Estimates for ideal, clean interfaces

| Crystal | Theory | Remark | Result |
|---|---|---|---|
| TaN(11-20) (P-62m)/MgSe(100) interface | ML-r2SCAN+rVV10 | this method failed a lab check: work of separation | work of interfacial separation 0.5 J m⁻² |
| PrHg(110)/TiTe<sub>2</sub>(0001) interface | ML-r2SCAN+rVV10 | - | work of interfacial separation 1.3 J m⁻² |
| K(110)/Bi<sub>2</sub>O<sub>3</sub>(010) (bismite type) | ML-r2SCAN+rVV10 | this method failed a lab check: a work of adhesion's change between two substrates | work of separation (WoS) 0.7 J m⁻² |
| Fe<sub>3</sub>Al(111)/Pd(111) interface | ML-r2SCAN+rVV10 | - | work of interfacial separation 4.1 J m⁻² |
| YB<sub>2</sub>(10-10)/FeCo(110) interface | ML-r2SCAN+rVV10 | - | work of interfacial separation 5.1 J m⁻² |
| Y(0001) on MgF2(100) (rutile structure) | ML-r2SCAN+rVV10 | this method failed a lab check: a work of adhesion's change between two substrates | work of separation (WoS) 0.8 J m⁻² |
| ThNi<sub>2</sub>(10-10)/W<sub>2</sub>C(010) interface | ML-r2SCAN+rVV10 | - | work of interfacial separation 5.2 J m⁻² |
| Ru(0001)/Na<sub>3</sub>P(0001) interface | ML-r2SCAN+rVV10 | this method failed a lab check: work of separation | work of interfacial separation 1.4 J m⁻² |
| Mo<sub>2</sub>GaC(0001)/YSF(10-10) interface | ML-r2SCAN+rVV10 | this method failed a lab check: work of separation | work of interfacial separation 1.5 J m⁻² |
| Ru(10-10)/CaTi<sub>2</sub>O<sub>4</sub>(010) interface | ML-r2SCAN+rVV10 | - | work of interfacial separation 3 J m⁻² |
| Fd-3m C(111) on R-3m TlSbTe2(0001) | ML-r2SCAN+rVV10 | - | work of interfacial separation 1.1 J m⁻² |
| Pd<sub>3</sub>S(110)/KMgH<sub>3</sub>(110) interface | ML-r2SCAN+rVV10 | this method failed a lab check: work of separation | work of interfacial separation 2 J m⁻² |
| HoRh(110)/hexagonal Co(10-10) interface | ML-r2SCAN+rVV10 | - | work of interfacial separation 3.4 J m⁻² |
| I4/mmm NbPd3(001) on I-42m Cu2CdGeSe4(001) | ML-r2SCAN+rVV10 | this method failed a lab check: work of separation | work of interfacial separation 2.5 J m⁻² |
| Cmcm V2B3(010) on R-3m CuGaO2(01-12) | ML-r2SCAN+rVV10 | this method failed a lab check: work of separation | work of interfacial separation 2.4 J m⁻² |
| ErMg(100)/monoclinic HfZrO<sub>4</sub>(001) [ferroelectric hafnia (100)] interface | ML-r2SCAN+rVV10 | this method failed a lab check: work of separation | work of interfacial separation 3.2 J m⁻² |
| Pm-3m SrZrO3(110) on Pa-3 MgTe2(110) | ML-r2SCAN+rVV10 | - | work of interfacial separation 0.9 J m⁻² |
| Na<sub>3</sub>As(10-10)/YOF(0001) interface | ML-r2SCAN+rVV10 | - | work of interfacial separation 0.3 J m⁻² |
| P4/nmm PbBrF(001) on I41/amd YPO4(110) | ML-r2SCAN+rVV10 | - | work of interfacial separation 0.3 J m⁻² |
| Y<sub>2</sub>C(0001)/LaPb<sub>3</sub>(111) interface | ML-r2SCAN+rVV10 | - | work of interfacial separation 2.1 J m⁻² |
| Fm-3m K2S(110) on F-43m AlP(100) | ML-r2SCAN+rVV10 | - | work of interfacial separation 1 J m⁻² |
| MnTe(10-10)/SrMg<sub>2</sub>As<sub>2</sub>(10-11) interface | ML-r2SCAN+rVV10 | - | work of interfacial separation 0.4 J m⁻² |
| Cmcm HfGe2(021) on P-62m CaAgAs(10-10) | ML-r2SCAN+rVV10 | this method failed a lab check: work of separation | work of interfacial separation 1.6 J m⁻² |
| InGaAs<sub>2</sub>(001) [zincblende (100)]/Nb<sub>2</sub>Se<sub>9</sub>(001) interface | ML-r2SCAN+rVV10 | - | work of interfacial separation 0.6 J m⁻² |